Surrogate-model predictions

estimated r2SCAN+rVV10 gives Sm(0001) [P63/mmc] on CrB4(001) [Pnnm] a work of separation of 3.51 J/m².
estimated r2SCAN+rVV10 gives Fm-3m CsH(100) on P63/mmc SrAgP(10-12) a work of separation of 0.68 J/m².
estimated r2SCAN+rVV10 predicts that ZrAl3(001) [I4/mmm] on TlAgTe(100) [Pnma] (remark: this method failed a lab check: work of separation) has a work of separation of 1.16 J/m².
estimated r2SCAN+rVV10 predicts that TaN(10-10) [P-6m2] on ScAuSn(100) [F-43m] (remark: this method failed a lab check: work of separation) has a work of separation of 1.41 J/m².
estimated r2SCAN+rVV10 gives Fm-3m Tl2PtCl6(111) on R-3m TlErS2(0001) a work of separation of 0.24 J/m².
estimated r2SCAN+rVV10 gives Nb3Te4(10-10) [P63/m] on CdF2(110) [Fm-3m] (remark: this method failed a lab check: work of separation) a work of separation of 1.3 J/m².
estimated r2SCAN+rVV10 predicts that P63/mmc Re(0001) on P-3m1 CaMg2Sb2(10-11) (remark: this method failed a lab check: work of separation) has a work of separation of 1.79 J/m².
estimated r2SCAN+rVV10 predicts that RuO2(110) [P42/mnm] on LaP(100) [Fm-3m] (remark: this method failed a lab check: work of separation) has a work of separation of 1.93 J/m².
estimated r2SCAN+rVV10 predicts that ScSi(001) [Cmcm] on Fe(100) [Im-3m] has a work of separation of 3.58 J/m².
estimated r2SCAN+rVV10 gives Mo2N(001) [I41/amd] on Li(110) [Im-3m] a work of separation of 2.14 J/m².
estimated r2SCAN+rVV10 predicts that CuAl2(211) [I4/mcm] on Rh(111) [Fm-3m] has a work of separation of 4.64 J/m².
estimated r2SCAN+rVV10 gives ScAl3(110) [Pm-3m] on Au(100) [Fm-3m] a work of separation of 3.32 J/m².